Estimated by a model fitted to DFT

| crystal | theory | remark | result |
|---|---|---|---|
| monoclinic ScAl3N4(010) [wurtzite (11-20)]/cubic CoAl2O4(111) interface | ML-predicted r2SCAN+rVV10 | - | separation work 2.63 J/m² |
| Na(110) on ThO2(110) (fluorite structure) | ML-predicted r2SCAN+rVV10 | this method failed a lab check: a work of adhesion's change between two substrates | ideal work of separation (W_sep) 0.53 J/m² |
| Ca(001) coating on ZnWO4(010) | ML-predicted r2SCAN+rVV10 | this method failed a lab check: a work of adhesion's change between two substrates | ideal work of separation (W_sep) 1.88 J/m² |
| α-Tl(10-11)/orthorhombic Ta5B6(010) interface | ML-predicted r2SCAN+rVV10 | - | separation work 1.75 J/m² |
| orthorhombic GdScO3(100)/orthorhombic LaScO3(100) interface | ML-predicted r2SCAN+rVV10 | - | separation work 2.9 J/m² |
| tetragonal MnPd(001)/orthorhombic IrSi(011) interface | ML-predicted r2SCAN+rVV10 | - | separation work 3.48 J/m² |
| P63/mmc Os(10-11) on Cmc21 WP2(010) | ML-predicted r2SCAN+rVV10 | - | separation work 3.86 J/m² |
| P4/nmm LaOBr(001) on Fm-3m NiO(100) | ML-predicted r2SCAN+rVV10 | - | separation work 0.48 J/m² |
| hexagonal BaAg5(0001)/tetragonal Nb5Si3(110) interface | ML-predicted r2SCAN+rVV10 | - | separation work 2.46 J/m² |
| Pm-3m CoGa(110) on P-4m2 HgCdTe2(100) [zincblende (110)] | ML-predicted r2SCAN+rVV10 | this method failed a lab check: work of separation | separation work 1.16 J/m² |
| P63/mmc Dy(0001) on Fm-3m YH2(111) | ML-predicted r2SCAN+rVV10 | - | separation work 1.99 J/m² |
| Ag(001) coating on polar orthorhombic hafnia-structured ZrO2(210) | ML-predicted r2SCAN+rVV10 | this method failed a lab check: a work of adhesion's change between two substrates | ideal work of separation (W_sep) 0.85 J/m² |
| P63/mmc Ru(10-11) on Im-3m Li(110) | ML-predicted r2SCAN+rVV10 | - | separation work 2.68 J/m² |
| cubic ZrC(100)/pyrite-type PtAs2(110) interface | ML-predicted r2SCAN+rVV10 | this method failed a lab check: work of separation | separation work 1.78 J/m² |
| β-Mn-type Mo3Al2C(100)/cubic Ir(111) interface | ML-predicted r2SCAN+rVV10 | - | separation work 4.77 J/m² |
| L12-ordered CuAu3(111)/hexagonal LaGa2(0001) interface | ML-predicted r2SCAN+rVV10 | - | separation work 2.72 J/m² |